Surrogate-model predictions

Compound, Functional, Remark, Ideal work of separation [J m⁻²]
orthorhombic V2MoO8(010)/cubic Rb2S(110), surrogate r2SCAN+rVV10, -, 0.8
P-3m1 PdTe2(0001) on F-43m AlP(111)A, surrogate r2SCAN+rVV10, this method failed a lab check: work of separation, 0.6
AlB2-type ThNi2(10-10)/hexagonal Hf3Al3C5(0001), surrogate r2SCAN+rVV10, -, 3.8
CsCl-type TbZn(100)/trigonal La2O3(0001), surrogate r2SCAN+rVV10, this method failed a lab check: work of separation, 1.4
tetragonal CuGaS2(110)/tetragonal InGaSb2(112) [zincblende (110)], surrogate r2SCAN+rVV10, -, 0.4
P2/c ScTaO4(010) on R-3c LaAlO3(0001), surrogate r2SCAN+rVV10, -, 1.7
Imm2 Cu2SnTe3(010) on Cmcm LaRh(111), surrogate r2SCAN+rVV10, -, 1.8
tetragonal AlInP2(112) [zincblende (110)]/orthorhombic CsPbBr3(010), surrogate r2SCAN+rVV10, -, 0.7
orthorhombic YGe(010)/rhombohedral KErTe2(0001), surrogate r2SCAN+rVV10, this method failed a lab check: work of separation, 0.5
CsCl-type NdHg(110)/WC-type MoP(10-10), surrogate r2SCAN+rVV10, -, 2.4
P6/mmm YB2(10-11) on Fddd InOF(011), surrogate r2SCAN+rVV10, this method failed a lab check: work of separation, 2.6
NiAs-type RhTe(10-10)/hexagonal Ti2GaC(0001), surrogate r2SCAN+rVV10, -, 3.6
hexagonal ScB2(0001)/orthorhombic YSi(111), surrogate r2SCAN+rVV10, -, 3.6
tetragonal ZnF2(100)/tetragonal BaSrTi2O6(100) [perovskite (110)], surrogate r2SCAN+rVV10, -, 1.7
tetragonal AuI(001)/tetragonal Cu2HgSiTe4(001), surrogate r2SCAN+rVV10, -, 0.3
orthorhombic Mo2C(101)/hexagonal CaAgP(10-10), surrogate r2SCAN+rVV10, this method failed a lab check: work of separation, 2.9
TaN(10-10) (P-6m2)/tetragonal LaCuOSe(102), surrogate r2SCAN+rVV10, this method failed a lab check: work of separation, 1.2
I4/mmm WSi2(001) on P63/mmc MnTe(10-12), surrogate r2SCAN+rVV10, this method failed a lab check: work of separation, 1.3
orthorhombic Sb2Se3(101)/cubic InP(100), surrogate r2SCAN+rVV10, -, 0.6
cubic InAs(100)/rhombohedral KPrS2(10-14), surrogate r2SCAN+rVV10, -, 0.6
Pt(001) on Y-ended YB2(11−21) (aluminium diboride structure), surrogate r2SCAN+rVV10, "this method has passed no lab check, and failed one on pairs that react", 4.2
AuCu3-type TmIn3(110)/perovskite CaSnO3(001), surrogate r2SCAN+rVV10, this method failed a lab check: work of separation, 2
Ni(111) on MoO3(100) (molybdite structure), surrogate r2SCAN+rVV10, this method failed a lab check: a work of adhesion's change between two substrates, 1.2
rhombohedral Ti2O3(0001)/tetragonal FeNi(101), surrogate r2SCAN+rVV10, -, 2.3
palmierite-type Sr3V2O8(0001)/trigonal SrMg2Bi2(0001), surrogate r2SCAN+rVV10, -, 0.9
Pt-ended PtCoO2(0001) (delafossite structure) covered by Mo(110), surrogate r2SCAN+rVV10, "this method has passed no lab check, and failed one on pairs that react", 6.6
tetragonal Nb5Si3(110)/tetragonal InGaAs2(112) [zincblende (110)], surrogate r2SCAN+rVV10, this method failed a lab check: work of separation, 2.5
C40 NbGe2(0001)/cubic PdCu3(100), surrogate r2SCAN+rVV10, -, 3.3
hexagonal Ta2GaC(0001)/AlB2-type YbSi2(11-20), surrogate r2SCAN+rVV10, -, 3.4
orthorhombic ZrGeTe4(010)/monoclinic LaTaO4(100), surrogate r2SCAN+rVV10, -, 0.3
Pm-3m VIr3(100) on Fm-3m ThN(100), surrogate r2SCAN+rVV10, -, 3.8
orthorhombic Ag2BaSnS4(010)/tetragonal K2PdCl4(100), surrogate r2SCAN+rVV10, -, 0.2